Crystal; Symmetry; System; Theory; Remark; Result
HfIr2Ag; Fm-3m; -; ML-DFT (r2SCAN); -; E-modulus 200 GPa
amorphous Si0.68La0.32O0.826N0.676; -; -; ML-r2SCAN+rVV10; a learned potential made the glass; mean bond distance 2.090 Å
Ag2F7MgRh(110) surface; No. 74; -; ML-DFT (r2SCAN); -; occupied surface-state energy referenced to the valence band top 0.299 eV
Al3Co9Ti4Zn2; No. 123; -; ML-DFT (r2SCAN); -; elastic modulus c12 77 GPa
Nd2O5; No. 15; -; ML-r2SCAN shifted to the HSE06 gap; -; direct absorption edge (α = 10 μm⁻¹) 5.46 eV
Ca4MnO30Si10Sn3; No. 1; -; ML-r2SCAN+U; -; predicted minimum direct band gap 2.44 eV
Gd6O12Rh; No. 148; -; ML-DFT (r2SCAN); -; hole effective mass in the ab plane 5.6 m₀
Cmcm Zr3AlN(001) on Fm-3m Pt(111); -; -; ML-r2SCAN+rVV10; -; Φ(Zr3AlN) − Φ(Pt) -2.01 eV
La(OH)2Cl; Pnma; -; ML-r2SCAN+rVV10 shifted to the HSE06 gap; -; linear absorption coefficient (direct transitions, 589 nm) 0.0 per μm
Ag4Pd4Zr; No. 139; -; ML-DFT (r2SCAN); -; hydrostatic bulk modulus 141 GPa
Ba15CaFe4CoCu9O32; P21; at 300 K; ML-r2SCAN+U; -; phonon frequency below which 90% of the heat is carried 161 1/cm
In3Sr3Zn2; No. 63; -; ML-DFT (r2SCAN); -; density of states at the Fermi level 0.61 per eV per atom
Mg3RhTe2Y3; No. 51; -; ML-DFT (r2SCAN); -; interband contribution to ε2 at 3 eV 10.4
As2Ba2Pd3; No. 14; -; ML-r2SCAN+rVV10; -; real part ε1 of the complex permittivity for 633 nm light 3.8
UAg2Zn; Pnma; -; ML-DFT (r2SCAN); -; atomization energy per atom 3.13 eV/atom
CuCrP2Se6; C2; -; ML-r2SCAN+rVV10; -; saturation magnetization 0.153 T
Gd4La2YZr; No. 10; -; ML-DFT (r2SCAN); -; reflectance at 650 nm 58.6 %
Si6AgAs3S7; P-42m; -; ML-vdW-DF-cx; -; net magnetization 0.000 μ_B/atom
ZnHo2O4; Pnma; -; ML-DFT (r2SCAN); -; elastic modulus c13 83 GPa
Br2IK3; No. 164; -; ML-r2SCAN+rVV10; -; mn* parallel to the (001) plane 0.39 m₀
AlAs/Al0.75In0.25As heterojunction, strained to InP (001); -; -; ML-HSE06 with spin–orbit coupling; -; predicted band gap of AlAs 1.65 eV
Br7KNa2Pb2; No. 139; -; ML-r2SCAN+rVV10; -; mn* parallel to the (001) plane 0.224 m₀
Al16Y6Zn7; No. 225; -; ML-DFT (r2SCAN); -; largest gap in the vibrational density of states (VDOS) 16 1/cm
Ca2Ga3In4Sc11Sr6; No. 2; -; ML-DFT (r2SCAN); -; colour parameter L* 76.6
Zr4Ta2N5; C2/m; neutral Zr vacancy, Zr-rich; ML-DFT (r2SCAN); -; change in total magnetic moment 0.00 μB
Ba3InN3; No. 176; -; ML-DFT (r2SCAN); -; effective electron mass in the c direction 0.265 m₀
BiC2Mo4Sn; No. 187; -; ML-DFT (r2SCAN); -; width of the energy range where the principal components of Re ε differ in sign 0.000 eV
CoF8Na2Sr; No. 1; -; ML-r2SCAN+U; -; crystal density 3.64 g/cm^3
CrPuF6; R-3; at 300 K; ML-r2SCAN+U; -; phonon frequency below which 50% of the heat is carried 46.8 1/cm
BiCu2Sn; No. 59; -; ML-r2SCAN+rVV10; -; visible light transmittance of a 10 nm film 20.4 %
NbPH8C8O10; No. 7; -; ML-r2SCAN+rVV10; -; Pugh's ratio B/G 2.18
Mg5NiZn2; No. 140; -; ML-DFT (r2SCAN); -; σ_abs/V for a small spherical nanoparticle in water at λ = 700–1350 nm 2.28 μm²/μm³